Ti3In2Ga3N9 (R3m) by ML-DFT-r2SCAN => static dielectric constant 39.3
Sr3Li9La3US15 (P-1) by ML-DFT-r2SCAN => static dielectric constant 13.7
Ca4Zn4Cu2As3Se3 (P63/mmc) by ML-DFT-r2SCAN => static dielectric constant 17.0
AgGe(BF4)F2 (P1) by ML-DFT-r2SCAN => static dielectric constant 7.3
CdTeF6 (R-3) by ML-DFT-r2SCAN => static dielectric constant 10.4
Mg5Ge2As2P2N2 (R-3) by ML-r2SCAN and r2SCAN+rVV10 => static dielectric constant 18.6
Bi6TeS12 (R-3) by ML-DFT-HSE06 => static dielectric constant 42.7
VFe6O3F11 (P2/c) by ML-PBEsol+U => static dielectric constant 9.9
RbNbCl6 (C2/c) by ML-r2SCAN and r2SCAN+rVV10 => static dielectric constant 7.7
ZnZrN2 (I-42d) by ML-DFT-r2SCAN => static dielectric constant 14.0
Li2MgO2 (P63/mmc) by ML-DFT-r2SCAN => static dielectric constant 8.0
Na2CdGeO4 (P21/c) by ML-r2SCANh => static dielectric constant 6.6
Ni2FeO2(BO3) (P3221) by ML-r2SCAN+U and HSE06 => static dielectric constant 11.0
CaZnOF2 (Pbcn) by ML-r2SCAN and r2SCAN+rVV10 => static dielectric constant 10.4
ZnAl2SnAs4 (I-4) by ML-DFT-r2SCAN => static dielectric constant 12.3
PbSn6GeS8 (Pm) by ML-r2SCAN+rVV10 and PBEsol+U => static dielectric constant 32.4
Ba2Cd(OH)6 (P21/c) by ML-DFT-r2SCAN => static dielectric constant 14.0
Ag3TiTaSi3O12 (Cc) by ML-DFT-HSE06 => static dielectric constant 16.8
La2O3 (R-3c) by ML-DFT-r2SCAN => static dielectric constant 22.7
ZnInHfN3 (Pca21) by ML-DFT-r2SCAN => static dielectric constant 14.1
Ge4TeS3 (Pm) by ML-r2SCAN and r2SCAN+rVV10 => static dielectric constant 31.4
Ba6CdSn(BO3)6 (R-3) by ML-r2SCANh => static dielectric constant 10.9
LuAs3O9 (Cc) by ML-DFT-r2SCAN => static dielectric constant 6.6
LaAc2NpO8 (I-43d) by ML-r2SCAN0 => static dielectric constant 19.1